# A fitted model's guesses for real and hypothetical materials

ML-r2SCAN meta-GGA run on K₉GdPd₂F₂₀ [Cm] finished: G-modulus = 13.9 GPa
ML-r2SCAN+rVV10 run on Mg15Si3AgTe14 [R3m] finished: G-modulus = 13.3 GPa